YAg2Te3 [C2/m, No. 12]; ML-HSE06; predicted band gap: 0.0 eV
CsHf2MgAgTe3S3 [P-1, No. 2]; ML-HSEsol; εs: 16
Li4PtSn [P3m1], (11-20) surface; ML-RPBE; CO adsorption energy using the revised PBE functional of Hammer, Hansen and Nørskov: -1.0 eV
Al72PO72N23 [P3m1, No. 156]; ML-r2SCAN; effective mass of electrons: 0.5 mₑ
YScxIn1−xO3 (x = 0.75)/BaxCa1−xSnO3 (x = 0.5) heterojunction grown on KTaO3(001); an ML model of a dielectric-dependent hybrid+SOC (remark: this method failed a lab check); ΔEc (Ba0.5Ca0.5SnO3 relative to YSc0.75In0.25O3): -3.1 eV
CaYAu3 [Cmcm, No. 63]; ML-r2SCAN; bulk modulus K: 76 GPa
4H-SiC covered by a-Ti0.8Sm0.2O1.38N0.35; ML-r²SCAN with hybrid band edges (remark: a learned potential made the glass; this method failed a lab check; 4f levels left out); electron injection barrier: -0.8 eV
amorphous Sb9Te43Se48; ML-r2SCAN (remark: a learned potential made the glass); dielectric constant κ (static): 27
1L-MoS2 covered by a-Zr0.8Ti0.2O2; ML-r²SCAN with hybrid band edges (remark: a learned potential made the glass; this method failed a lab check); electron injection barrier: 1.5 eV
amorphous Si75Ti25 oxynitride with 29% N; an ML model of a learned potential; volumetric mass density: 2.8 g/cc
Zn0.375Cd0.625Se/Al0.5Ga0.5As0.9375P0.0625 on GaAs(001); ML-HSE06+SOC (remark: this method failed a lab check); ΔEv (Zn0.375Cd0.625Se relative to Al0.5Ga0.5As0.9375P0.0625): -0.5 eV
BeGa2Se4 [I-42m, No. 121], migration of the Ga vacancy, ion charge: 1, path: the easiest; ML-HSE06 on a learned potential's paths; migration energy: 1.4 eV